Rough figures, taken from calculations and perturbed at random.

For the impurity segregation energy (interface minus bulk AlN) for substitutional O on the N site at the AlN/GaN(0001) interface (areal density 0.71 × 10¹⁴ cm⁻²), the approximate r²SCAN value is about 0.0 eV.
Question: For Sn in place of Ge or Si at the interface of Ge on Si(110) (0.8×10¹⁴ per cm²), what is the segregation energy from bulk Ge in approximate r²SCAN? Answer: about 0.02 eV.
Turning to O as an interstitial at the interface of Ge on Si(110) (0.8×10¹⁴ per cm²), the approximate r²SCAN segregation energy from bulk Si amounts to about 0.0 eV.
For Bi substituting for Ge or Si at the Si0.75Ge0.25/Si(110) heterointerface (areal density 1.19 × 10¹⁴ cm⁻²) (remark: the alloy is an ordered stand-in), the segregation energy from bulk Si at the approximate HSE06 level of theory is about -0.06 eV.
Based on approximate r²SCAN, the impurity segregation energy (interface minus bulk GaN) for beryllium substituted for aluminum or gallium at the interface between Al0.25Ga0.75N and the GaN(0001) substrate (areal density 0.95 × 10¹⁴ cm⁻²) is estimated at -0.04 eV.
Evaluating the impurity segregation energy (interface minus bulk Si0.5Ge0.5) for Cl as an interstitial at the interface of Si0.5Ge0.5 on Si(001) (1.69×10¹⁴ per cm²) (remark: the alloy is an ordered stand-in) with approximate r²SCAN gives about -0.08 eV.
The impurity segregation energy (interface minus bulk GaAs) obtained with approximate HSE06 for Cu as an interstitial at the interface of GaAs on Ge(110) (1.46×10¹⁴ per cm²) (remark: another sort of site lies lower) is about -0.24 eV.
System: Al in place of Ge or Si at the interface of Ge on Si0.25Ge0.75(001) (1.59×10¹⁴ per cm²) (remark: the alloy is an ordered stand-in); functional: approximate HSE06; impurity segregation energy (interface minus bulk Si0.25Ge0.75): about -0.10 eV.
Using approximate r²SCAN, we find that the segregation energy from bulk Ge for an interfacial Mg_Ge or Mg_Si defect in the Ge/Si(001) heterostructure (areal density 1.69 × 10¹⁴ cm⁻²) is 0.09 eV.
This section concerns Zn substituting for Ge or Si at the Si/Si0.75Ge0.25(001) interface (areal density 0.83 × 10¹⁴ cm⁻²) (remark: the alloy is an ordered stand-in), whose segregation energy from bulk Si in approximate r²SCAN is about -0.21 eV.
The impurity segregation energy (interface minus bulk GaAs) that approximate r²SCAN assigns to interstitial Cu at the Al0.25Ga0.75As/GaAs(001) interface (areal density 1.56 × 10¹⁴ cm⁻²) is about -0.24 eV.
Here the segregation energy from bulk Ge for an interfacial Bi_Ge or Bi_Si defect in the Ge/Si(110) heterostructure (areal density 1.59 × 10¹⁴ cm⁻²) is given by approximate r²SCAN as 0.03 eV.
Method: approximate r²SCAN; property: segregation energy from bulk Si; structure: Tl substituting for Ge or Si at the Si0.5Ge0.5/Si(110) heterointerface (areal density 0.6 × 10¹⁴ cm⁻²) (remark: the alloy is an ordered stand-in); value: -0.2 eV.
Within approximate r²SCAN, the impurity segregation energy (interface minus bulk Si0.75Ge0.25) for O as an interstitial at the interface of Si0.75Ge0.25 on Si(110) (0.6×10¹⁴ per cm²) (remark: the alloy is an ordered stand-in) comes to 0.03 eV.
The entry for interstitial lithium at the interface of germanium grown on (001)-oriented Si0.25Ge0.75 (areal density 1.59 × 10¹⁴ cm⁻²) (remark: the alloy is an ordered stand-in) records the approximate HSE06 impurity segregation energy (interface minus bulk Si0.25Ge0.75) as 0.0 eV.
What does approximate r²SCAN give for the segregation energy from bulk Ge of interstitial chlorine at the interface of germanium grown on (001)-oriented Si0.25Ge0.75 (areal density 0.79 × 10¹⁴ cm⁻²) (remark: another sort of site lies lower; the alloy is an ordered stand-in)? -0.16 eV.
In the approximate r²SCAN description of cadmium substituted for aluminum or gallium at the interface between Al0.5Ga0.5As and the GaAs(001) substrate (areal density 1.56 × 10¹⁴ cm⁻²), the impurity segregation energy (interface minus bulk Al0.5Ga0.5As) is 0.0 eV.
